Machine-learning estimates, not calculations

We ran ML-estimated hybrid DFT (HSE06) on interstitial Cu next to interstitial F in zinc-blende SiGe (F-43m) (an ordered alloy) and found that its binding energy (energy cost of separating the pair) for Cu_i⁺ + F_i⁻ ⇌ (Cu_i-F_i)⁰ is 0.6 eV.
We ran ML-hybrid DFT (HSE06) on the (Mg_Hf + Mn_Hf) complex in o-hafnium(IV) oxide (Pca2_1) and found that its binding energy (energy cost of separating the pair) for Mg_Hf⁺ + Mn_Hf⁺ ⇌ (Mg_Hf-Mn_Hf)²⁺ is 0.58 eV.